{"formula": "SrZrPd", "sg": "P4/nmm", "xc": "ML-r2SCAN+D4", "predicted bandgap energy [eV]": 0.00}
{"formula": "CuZrO₃", "sg": "Pc, #7", "xc": "ML-DFT-r2SCAN", "predicted bandgap energy [eV]": 0.77}
{"formula": "Sc₀.₇Sn₀.₃O₁.₆₅/GaN", "xc": "ML-r2SCAN with hybrid band edges", "remark": "a learned potential made the glass; this method failed a lab check", "electron barrier from GaN into Sc₀.₇Sn₀.₃O₁.₆₅ [eV]": 0.60}
{"formula": "InNb(PO4)2(SO4)", "sg": "Cc", "xc": "ML-DFT-r2SCAN", "hole effective mass mh* [m₀]": 5.9}